Estimates for ideal, clean interfaces

{"formula": "bcc V(100)/L12 VIr3(110) stack", "xc": "surrogate r²SCAN+rVV10", "work of separation [J/m²]": 6.15}
{"formula": "cubic GaAs(111)A/trigonal CaMg2Bi2(0001) stack", "xc": "surrogate r²SCAN+rVV10", "work of separation [J/m²]": 0.98}
{"formula": "orthorhombic BaPdS2(010)/rhombohedral KErTe2(10-11) stack", "xc": "surrogate r²SCAN+rVV10", "work of separation [J/m²]": 0.45}
{"formula": "orthorhombic ScGe(001)/monoclinic Nb2O5(100) stack", "xc": "surrogate r²SCAN+rVV10", "remark": "this method failed a lab check: work of separation", "work of separation [J/m²]": 1.71}
{"formula": "tetragonal Sn(100)/orthorhombic PtGe(011) stack", "xc": "surrogate r²SCAN+rVV10", "work of separation [J/m²]": 1.29}
{"formula": "β-WP2(021)/hexagonal Ta4AlC3(0001) stack", "xc": "surrogate r²SCAN+rVV10", "work of separation [J/m²]": 3.57}
{"formula": "P-3m1 Ti2O(01-11) on P4/mbm Ta3B2(100)", "xc": "surrogate r²SCAN+rVV10", "work of separation [J/m²]": 3.72}
{"formula": "cubic HfRu(111)/hexagonal Ti2GaC(0001) stack", "xc": "surrogate r²SCAN+rVV10", "work of separation [J/m²]": 4.62}
{"formula": "cubic ZrMo2(110)/hexagonal HfB2(10-11) stack", "xc": "surrogate r²SCAN+rVV10", "work of separation [J/m²]": 4.54}
{"formula": "B27-TiB(101)/orthorhombic ThSe2(001) stack", "xc": "surrogate r²SCAN+rVV10", "remark": "this method failed a lab check: work of separation", "work of separation [J/m²]": 2.37}
{"formula": "WC-type ZrTe(10-11)/trigonal ZrSe2(0001) stack", "xc": "surrogate r²SCAN+rVV10", "remark": "this method failed a lab check: work of separation", "work of separation [J/m²]": 1.35}
{"formula": "Fm-3m YP(100) on R-3m Ba2NF(10-14)", "xc": "surrogate r²SCAN+rVV10", "remark": "this method failed a lab check: work of separation", "work of separation [J/m²]": 1.28}
{"formula": "α-Al(110)/cubic Pd3Sn(110) stack", "xc": "surrogate r²SCAN+rVV10", "work of separation [J/m²]": 4.48}
{"formula": "orthorhombic Hf3AlN(021)/tetragonal AgAlS2(101) stack", "xc": "surrogate r²SCAN+rVV10", "remark": "this method failed a lab check: work of separation", "work of separation [J/m²]": 2.41}
{"formula": "Na(110) on Y2Si2O7(110) (thortveitite structure)", "xc": "surrogate r²SCAN+rVV10", "remark": "this method failed a lab check: a work of adhesion's change between two substrates", "work of separation [J/m²]": 0.65}
{"formula": "α-Ga(001)/cubic AlSb(111)B stack", "xc": "surrogate r²SCAN+rVV10", "remark": "this method failed a lab check: work of separation", "work of separation [J/m²]": 1.31}
{"formula": "I4/mmm OsAl2(001) on C2/m MgV2O6(001)", "xc": "surrogate r²SCAN+rVV10", "work of separation [J/m²]": 2.17}
{"formula": "Pb(001) on TiO2(110) (brookite structure)", "xc": "surrogate r²SCAN+rVV10", "remark": "this method failed a lab check: a work of adhesion's change between two substrates", "work of separation [J/m²]": 0.45}
{"formula": "I4/mcm CuAl2(110) on P21/m V2O5(001)", "xc": "surrogate r²SCAN+rVV10", "remark": "this method failed a lab check: work of separation", "work of separation [J/m²]": 2.59}
{"formula": "Fe(110)/diamond-type C(111) stack", "xc": "surrogate r²SCAN+rVV10", "remark": "this method failed its lab check", "work of separation [J/m²]": 2.45}
{"formula": "Au(111)/BaF2(110) stack", "xc": "surrogate r²SCAN+rVV10", "remark": "this method failed a lab check: a work of adhesion's change between two substrates", "work of separation [J/m²]": 0.39}
{"formula": "MoSi2-type TaNi2(110)/L10 MnPt(110) stack", "xc": "surrogate r²SCAN+rVV10", "work of separation [J/m²]": 4.18}
{"formula": "Pnnm NiSb2(101) on Cmcm InBr(010)", "xc": "surrogate r²SCAN+rVV10", "remark": "this method failed a lab check: work of separation", "work of separation [J/m²]": 0.5}
{"formula": "bcc Mo(100)/cubic V3Sb(100) stack", "xc": "surrogate r²SCAN+rVV10", "work of separation [J/m²]": 4.95}
{"formula": "B2 YAg(100)/cubic YB12(100) stack", "xc": "surrogate r²SCAN+rVV10", "work of separation [J/m²]": 3.82}
{"formula": "Fm-3m TbAs(100) on Fm-3m Li2O(111)", "xc": "surrogate r²SCAN+rVV10", "remark": "this method failed a lab check: work of separation", "work of separation [J/m²]": 0.53}
{"formula": "cubic Laves phase PrPt2(110)/tetragonal Pd4S(100) stack", "xc": "surrogate r²SCAN+rVV10", "work of separation [J/m²]": 3.27}
{"formula": "Im-3m Cr(100) on Fd-3m Ge(110)", "xc": "surrogate r²SCAN+rVV10", "remark": "this method failed a lab check: work of separation", "work of separation [J/m²]": 2.75}
{"formula": "AgMg(110)/MoN(10−10) stack", "xc": "surrogate r²SCAN+rVV10", "remark": "this method has passed no lab check, and failed one on pairs that react", "work of separation [J/m²]": 2.02}
{"formula": "fcc Pd(111)/tetragonal K2HgO2(110) stack", "xc": "surrogate r²SCAN+rVV10", "remark": "this method failed a lab check: work of separation", "work of separation [J/m²]": 1.06}
{"formula": "cubic Cu3Au(100)/bcc K(100) stack", "xc": "surrogate r²SCAN+rVV10", "work of separation [J/m²]": 1.18}
{"formula": "D03 LaMg3(111)/orthorhombic ZrGe2(010) stack", "xc": "surrogate r²SCAN+rVV10", "work of separation [J/m²]": 2.6}